Estimated by a model fitted to DFT

Within estimated r2SCAN, vacancy-mediated carbon diffusion in Si in Fd-3m (diamond-cubic, on Si's site, paired with a vacancy of Si, charge 0) is found to have a migration enthalpy of 2.67 eV. Within ML-HSE06, a complex of C substituting for O and a Cr atom at an interstitial site in monoclinic HfO2 is found to have an energy lowering upon pairing, C_O(-2) + Cr_i(+1) → C_O–Cr_i(-1) of 1.63 eV.